Surrogate-model predictions

We ran ML-estimated HSE06 on Cr_C + V_C complex, q = -2 in SiC (F-43m) (3C) and found that its kinetic barrier to long-range diffusion is 4.95 eV. We ran ML-predicted HSE06 on Mn migration by the interstitial mechanism in HfSiO4 (I41/amd) (zircon-type, charge +1) and found that its diffusion barrier is 0.59 eV. We ran ML-predicted r2SCAN on Al migration by the interstitial mechanism in HfZrO4 (Pc) (ordered ferroelectric, charge +1) and found that its migration energy is 1.99 eV. When Mo on Zn moving with a neighbouring V_Zn with charge 0 in zinc-blende ZnSe is calculated with ML-r2SCAN, the kinetic barrier to long-range diffusion is 1.83 eV.